These calculated values have been blurred a little, so none is exact

crystal	space group	case	theory	remark	result
θ-Al2O3	C2/m	vacant Al site and a single F atom replacing O on neighbouring sites	approximate HSE06	-	location of ε(0/-1) above the valence band edge 1.29 eV
h-BN	-	Be_B substitution paired with a vacancy on the N site	approximate HSE06	-	energy of the -1/-2 transition above the valence band top 5.31 eV
monoclinic ZrO2	P21/c	complex of the Sr_Zr substitutional defect and substitutional Ca on the Zr site at nearest-neighbour separation	approximate HSE06	the host may rearrange around Ca_Zr–Sr_Zr(-2)	transition level above valence band (-2/-4) 2.32 eV
wurtzite ZnO	-	N on O's site next to interstitial H	approximate HSE06	N_O–H_i(+4) may not be converged	+4/+1 thermodynamic level (from VBM) -0.4 eV
cubic In2O3	-	substitutional Mo on the In sublattice beside Ga in place of one In atom	approximate HSE06	-	transition level above valence band (+2/+1) 1.98 eV
Si2N2O	Cmc21	Si monovacancy as a nearest neighbour of F at a site normally held by O	approximate HSE06	the host may rearrange around F_O–v_Si(+1); the host may rearrange around F_O–v_Si(0)	+1/0 level relative to the VBM 2.9 eV
hafnon, HfSiO4	-	H interstitial immediately neighbouring the Si-on-Hf substitution	approximate HSE06	some electrons of Si_Hf–H_i(-3) may be the host's own	(-1/-3) level measured from the valence band maximum 6.94 eV
CuAu-I ordered InGaAs2	P-4m2	1NN complex of Be substituting for Ga with a vacancy on the In sublattice, an ordered alloy	approximate HSE06	Be_Ga–v_In(-3) can rearrange into a lower defect; Be_Ga–v_In can rearrange into a lower defect; at or just beyond a band edge in HSE06	transition level above valence band (-2/-3) 0.16 eV
polar orthorhombic HfO2	-	interstitial H next to interstitial H	approximate HSE06	-	0/-2 level, VBM-referenced 4.14 eV
monoclinic Ga2O3	-	Ge atom occupying a Ga site beside substitutional C on the O sublattice	approximate HSE06	C_O–Ge_Ga(+5) may not be converged; the host may rearrange around C_O–Ge_Ga(+5)	+5/+1 charge-state transition energy above the VBM 1.97 eV
4H-SiC	P63mc	extra, interstitial C atom paired with a F interstitial	approximate HSE06	the host may rearrange around C_i–F_i(+3); the host may rearrange around C_i–F_i(+1)	E(+3/+1) − E_VBM 1.08 eV
cubic Sc2O3	Ia-3	N on O's site next to N on O's site	approximate HSE06	the host may rearrange around N_O–N_O(+4)	+4/+3 ionization level above the VBM 0.85 eV
diamond cubic Si	Fd-3m	S on Si's site next to Zn on Si's site	approximate HSE06	at or just beyond a band edge in HSE06	0/-1 thermodynamic level (from VBM) 1.6 eV
α-quartz GeO2	P3121	Al_Ge-Y_Ge pair	approximate HSE06	Al_Ge–Y_Ge can rearrange into a lower defect	thermodynamic charge transition level (-1/-2) from the valence band 2.9 eV
2H-WS2	P63/mmc	hydrogen interstitial	approximate HSE06	-	energy of the +1/0 transition above the valence band top 1.51 eV
hexagonal La2O3	P-3m1	Hf_La-V_O complex	approximate HSE06	-	ε(-2/-3) above the valence band maximum 4.84 eV
ZnTe	F-43m	N_Te-H_i pair	approximate HSE06	the host may rearrange around N_Te–H_i(-2)	0/-2 level relative to the VBM 2.28 eV
fluorite CaF2	-	missing calcium atom	approximate HSE06	-	E(-1/-2) − E_VBM 2.28 eV
rock-salt MgO	-	complex of F occupying one O site and substitutional B on the Mg site at nearest-neighbour separation	approximate HSE06	B_Mg–F_O can rearrange into a lower defect	thermodynamic charge transition level (+2/+1) from the valence band 5.87 eV
2H-AlN	-	calcium atom occupying an aluminum site paired with a nitrogen vacancy	approximate HSE06	at or just beyond a band edge in HSE06	transition level above valence band (-2/-3) 5.62 eV
HfZrO4	Pc	complex of a W_Hf substitution and a V_Hf vacancy, an ordered alloy	approximate HSE06	the host may rearrange around W_Hf–v_Hf(+1); W_Hf–v_Hf can rearrange into a lower defect; a level of W_Hf–v_Hf may be missing	+1/-2 thermodynamic level (from VBM) 1.39 eV